Predictions of a model fitted to DFT for materials that may not exist.

Within ML-r²SCAN+U, Sr16Mg12O39 [P1] is found to have an effective mass of holes of 7 m₀. MgK$_6$P$_2$S$_7$ [Cmce] was studied in ML-r²SCAN, where its effective mass of holes equals 7 m₀. Within ML-r²SCAN+U, Au$_7$CrLi$_2$F$_{34}$ [P2$_1$] is found to have an effective mass of holes of 27 m₀. MgHgGe2S2O4 [C2/c] was studied in ML-r²SCAN, where its effective mass of holes equals 2.0 m₀. Within ML-r²SCAN+U+rVV10, TlMn$_3$KFrCl$_{10}$ [P-1] is found to have an effective mass of holes of 7 m₀. Within ML-r²SCAN+U, VYCa$_2$O$_6$ [C2/m] is found to have an effective mass of holes of 2.7 m₀. Within ML-r²SCAN+rVV10, Ca$_4$P$_2$O [Cmce] is found to have an effective mass of holes of 0.8 m₀. Within ML-r²SCAN+rVV10, FeSeCl [P3m1] is found to have an effective mass of holes of 1.5 m₀. NaLu2RuO6 [P21/c] was studied in ML-r²SCAN, where its effective mass of holes equals 6 m₀. Within ML-r²SCAN+rVV10, GaInZrSrCsI$_9$ [P312] is found to have an effective mass of holes of 1.7 m₀. Within ML-r²SCAN+U, MoSn$_6$MnCa$_8$O$_{24}$ [R-3] is found to have an effective mass of holes of 13 m₀. Na$_2$TeF$_6$ [P1] was studied in ML-r²SCAN+rVV10, where its effective mass of holes equals 8 m₀. Within ML-r²SCAN, Ba2YbTaO6 [Fm-3m] is found to have an effective mass of holes of 3.2 m₀. NpY$_3$Rb$_3$S$_8$ [R-3m] was studied in ML-r²SCAN+rVV10, where its effective mass of holes equals 9 m₀. Within ML-r²SCAN+rVV10, AlAsS$_4$ [P2$_1$/c] is found to have an effective mass of holes of 1.6 m₀. Cd$_{10}$H$_6$Cl$_4$O$_2$P$_2$ [P2$_1$] was studied in ML-r²SCAN+rVV10, where its effective mass of holes equals 1.7 m₀. Within ML-r²SCAN+rVV10, Rb2PuSnS4 [P2/m] is found to have an effective mass of holes of 1.1 m₀. Within an ML model of a calculation of effective masses (r²SCAN on HSE06's structure, without spin-orbit coupling), TaSbS4 [Pnna] is found to have a direction-averaged hole mass of 1.4 m₀. LiCd2AlS4 [P-1] was studied in ML-r²SCAN+rVV10, where its effective mass of holes equals 1.5 m₀. Within ML-r²SCAN, strontium fluorapatite (Sr$_5$P$_3$O$_{12}$F) is found to have an effective mass of holes of 12 m₀. Within ML-r²SCAN, without spin-orbit coupling, averaged at 300 K, over all directions, Y$_2$GeTaN$_5$ [Cmc2$_1$] is found to have a direction-averaged hole mass of 1.0 m₀. Within ML-r²SCAN, SnAl$_3$ZnP$_5$ [P4$_2$/m] is found to have an effective mass of holes of 0.7 m₀. Within ML-r²SCAN, Mg8Se3SO4 [I4/m] is found to have an effective mass of holes of 1.1 m₀. inverse spinel In$_2$MgS$_4$ [Imma] was studied in ML-r²SCAN, where its effective mass of holes equals 1.1 m₀.